Mg (0001) on a rutile-type GeO2 (110) substrate by ML-r2SCAN+rVV10 (remark: this method failed a lab check) → ideal work of separation 2.18 J m⁻²
Pd (111) on a Ti-terminated Ti2GaC (0001) substrate by ML-r2SCAN+rVV10 (remark: this method failed a lab check) → ideal work of separation 5.65 J m⁻²
Bi (0001) on a MoC (10−11) substrate by ML-r2SCAN+rVV10 (remark: this method failed a lab check) → ideal work of separation 1.30 J m⁻²
Pd (001) on a Ti2N (110) substrate by ML-r2SCAN+rVV10 (remark: this method failed a lab check) → ideal work of separation 4.47 J m⁻²